# Surrogate-model predictions for known or invented materials (not calculations)

Q: What does ML-r2SCAN shifted to the HSE06 gap give for dipotassium selenate (K2SeO4) (No. 2)?
A: The onset of direct absorption at 10 per μm is 7.2 eV.

Task: estimate the ML-r2SCAN+rVV10 shifted to the HSE06 gap result for Li3VTe4 (P-43m).
Answer: onset of direct absorption at 10 per μm 2.1 eV

Task: estimate the ML-r2SCAN+rVV10 shifted to the HSE06 gap result for CeTl2Cl8 (No. 12).
Answer: onset of direct absorption at 10 per μm 2.7 eV

Q: What does ML-r2SCAN+rVV10 shifted to the HSE06 gap give for K2PuCl4Br2 (C2/m)?
A: The onset of direct absorption at 10 per μm is 3.7 eV.

Task: estimate the ML-r2SCAN shifted to the HSE06 gap + spin-orbit coupling result for Rb3ICl2 (No. 164).
Answer: onset of direct absorption at 10 per μm 6.0 eV

Task: estimate the ML-r2SCAN shifted to the HSE06 gap result for Ba2SmCu2TaO8 (I4/mcm).
Answer: onset of direct absorption at 10 per μm 3.3 eV

Task: estimate the ML-r2SCAN+rVV10 shifted to the HSE06 gap result for Sr4AsPBr2 (No. 10).
Answer: onset of direct absorption at 10 per μm 2.7 eV

Task: estimate the ML-r2SCAN shifted to the HSE06 gap result for AlGeSe2 (No. 58).
Answer: onset of direct absorption at 10 per μm 2.2 eV

Task: estimate the ML-r2SCAN shifted to the HSE06 gap result for Mo2ZrCa2RaO11 (No. 148).
Answer: onset of direct absorption at 10 per μm 4.5 eV

Q: What does ML-r2SCAN shifted to the HSE06 gap give for Na2CrTiSe4 (P2/m)?
A: The onset of direct absorption at 10 per μm is 1.6 eV.

Task: estimate the ML-r2SCAN shifted to the HSE06 gap result for Sr4Na8Si4Se4S3O9 (No. 1).
Answer: onset of direct absorption at 10 per μm 5.1 eV

Q: What does ML-r2SCAN+rVV10 shifted to the HSE06 gap give for C6H6ClO (No. 14)?
A: The onset of direct absorption at 10 per μm is 4.3 eV.

Task: estimate the ML-r2SCAN+U shifted to the HSE06 gap result for BaCo(CO3)F2 (P63).
Answer: onset of direct absorption at 10 per μm 6.6 eV

Q: What does ML-r2SCAN shifted to the HSE06 gap give for NpAlAcO6 (No. 149)?
A: The onset of direct absorption at 10 per μm is 4.7 eV.

Q: What does ML-r2SCAN+U shifted to the HSE06 gap give for CeKRbCl6 (No. 163)?
A: The onset of direct absorption at 10 per μm is 3.6 eV.

Task: estimate the ML-r2SCAN+rVV10 shifted to the HSE06 gap result for HgMgSrNa2Se4 (No. 3).
Answer: onset of direct absorption at 10 per μm 3.1 eV